compound  method  remark  result
LaAl0.25Lu0.75O3/KTa0.75Nb0.25O3 interface (substrate: PrScO3(001))  an ML model of a dielectric-dependent hybrid with spin–orbit coupling  this method failed a lab check  valence band offset ΔE_v (positive if lower in KTa0.75Nb0.25O3) 0.35 eV
NbC(100) deposited on AuZn(110)  ML-r2SCAN+rVV10  this method failed a lab check  ideal work of separation (W_sep) 1.67 J/m^2